# Properties predicted by machine learning for possibly hypothetical materials

compound & method & remark & ΔE$_c$ (second layer relative to the first layer) [eV] \\
\hline
InAlAs (43.75% In)/AlAs$_{0.75}$P$_{0.125}$Sb$_{0.125}$ interface, strained to InP (001) & ML-HSE06 + SOC & this method failed a lab check & -0.03 \\
ZnS0.6875Te0.3125/In0.4375Ga0.5625As0.8125P0.1875 on GaAs(001) & ML-HSE06 + SOC & this method failed a lab check & -0.47 \\
In0.5Al0.0625Ga0.4375As/In0.0625Al0.9375As on InP(001) & ML-HSE06 + SOC & this method failed a lab check & 0.59 \\
InGaP (31.25% In)/Ge interface, strained to Si (110) & ML-HSE06 + SOC & this method failed a lab check & -0.25 \\
GaAs0.875Sb0.125/Al0.1875Ga0.8125As0.75P0.25 on GaAs(001) & ML-HSE06 + SOC & this method failed a lab check & 0.29 \\
In0.9375Al0.0625As/In0.3125Al0.6875P on InAs0.8125P0.1875(001) & ML-HSE06 + SOC & this method failed a lab check & 0.61 \\
GaAs0.625P0.375/Al0.0625Ga0.9375As0.75Sb0.25 on InP(001) & ML-HSE06 + SOC & this method failed a lab check & -0.07 \\
CdSe/ZnCdSe (6.25% Zn) interface, strained to Zn$_{0.5}$Cd$_{0.3125}$Mg$_{0.1875}$Te (001) & ML-HSE06 + SOC & this method failed a lab check & 0.02 \\
AlGaAs (81.25% Al)/Al$_{0.875}$Ga$_{0.125}$As$_{0.25}$P$_{0.75}$ interface, strained to GaAs (001) & ML-HSE06 + SOC & this method failed a lab check & -0.38 \\
In$_{0.9375}$Ga$_{0.0625}$As$_{0.5}$P$_{0.5}$/InAlAs (43.75% In) interface, strained to InP (110) & ML-HSE06 + SOC & this method failed a lab check & 0.47 \\
ZnCdSe (43.75% Zn)/InP interface, strained to InP (001) & ML-HSE06 + SOC & this method failed a lab check & 0.07 \\
In$_{0.3125}$Ga$_{0.6875}$As$_{0.5}$P$_{0.5}$/AlGaAs (6.25% Al) interface, strained to GaAs (001) & ML-HSE06 + SOC & this method failed a lab check & 0.04 \\
CdMgS (6.25% Cd)/SiSn (6.25% Sn) interface, strained to Si$_{0.5}$Ge$_{0.5}$ (001) & ML-HSE06 + SOC & this method failed a lab check & -0.58 \\
Al$_{0.5625}$Ga$_{0.4375}$As$_{0.1875}$P$_{0.8125}$/Al$_{0.9375}$Ga$_{0.0625}$As$_{0.25}$P$_{0.75}$ interface, strained to GaAs (001) & ML-HSE06 + SOC & this method failed a lab check & -0.15 \\
GaAsSb (81.25% Sb)/In$_{0.25}$Ga$_{0.75}$As$_{0.1875}$P$_{0.8125}$ interface, strained to GaAs (001) & ML-HSE06 + SOC & this method failed a lab check & 0.06 \\
InGaAs (12.5% In)/InGaP (43.75% In) interface, strained to GaP (110) & ML-HSE06 + SOC & this method failed a lab check & 0.13 \\
AlGaAs (56.25% Al)/InAlP (50% In) interface, strained to GaAs (001) & ML-HSE06 + SOC & this method failed a lab check & -0.22 \\
AlPSb (25% Sb)/GaAsP (37.5% P) interface, strained to GaAs (001) & ML-HSE06 + SOC & this method failed a lab check & 0.35 \\
In0.125Ga0.875As/In0.1875Al0.5625Ga0.25As on InP(001) & ML-HSE06 + SOC & this method failed a lab check & 0.55 \\
InAsSb (6.25% Sb)/InAlP (56.25% In) interface, strained to In$_{0.0625}$Al$_{0.9375}$As (001) & ML-HSE06 + SOC & this method failed a lab check & 0.87 \\
SiGe (46.875% Ge)/In$_{0.1875}$Ga$_{0.8125}$As$_{0.9375}$P$_{0.0625}$ interface, strained to Si$_{0.25}$Ge$_{0.75}$ (001) & ML-HSE06 + SOC & this method failed a lab check & 0.10 \\
Al$_{0.75}$Ga$_{0.25}$As$_{0.875}$P$_{0.125}$/AlP interface, strained to GaAs (001) & ML-HSE06 + SOC & this method failed a lab check & -0.51 \\
CdTe/HgZnTe (43.75% Hg) interface, strained to CdTe (110) & ML-HSE06 + SOC & this method failed a lab check & -0.49 \\
Al$_{0.5}$Ga$_{0.5}$As$_{0.4375}$Sb$_{0.5625}$/InP interface, strained to GaSb (001) & ML-HSE06 + SOC & this method failed a lab check & -0.54 \\
InGaAs (93.75% In)/InGaSb (43.75% In) interface, strained to In$_{0.625}$Al$_{0.375}$As (001) & ML-HSE06 + SOC & this method failed a lab check & 0.84 \\
In0.5Al0.4375Ga0.0625As/GaAs0.8125Sb0.1875 on InP(110) & ML-HSE06 + SOC & this method failed a lab check & -0.31 \\
InAsP (93.75% P)/Al$_{0.3125}$Ga$_{0.6875}$As$_{0.9375}$Sb$_{0.0625}$ interface, strained to InP (001) & ML-HSE06 + SOC & this method failed a lab check & 0.19 \\
Al$_{0.8125}$Ga$_{0.1875}$As$_{0.625}$P$_{0.375}$/AlGaAs (75% Al) interface, strained to Ge (110) & ML-HSE06 + SOC & this method failed a lab check & 0.13 \\
AlAsP (81.25% P)/AlP interface, strained to In$_{0.1875}$Al$_{0.8125}$P (001) & ML-HSE06 + SOC & this method failed a lab check & -0.07 \\
In$_{0.625}$Ga$_{0.375}$As$_{0.9375}$P$_{0.0625}$/GaPSb (43.75% Sb) interface, strained to In$_{0.125}$Al$_{0.875}$Sb (001) & ML-HSE06 + SOC & this method failed a lab check & 0.50 \\
InGaAs (43.75% In)/InGaAs (37.5% In) interface, strained to InAs (001) & ML-HSE06 + SOC & this method failed a lab check & 0.00 \\
GaAsSb (56.25% Sb)/Zn$_{0.5625}$Cd$_{0.4375}$S$_{0.6875}$Se$_{0.3125}$ interface, strained to Si$_{0.6875}$Ge$_{0.3125}$ (001) & ML-HSE06 + SOC & this method failed a lab check & -0.38 \\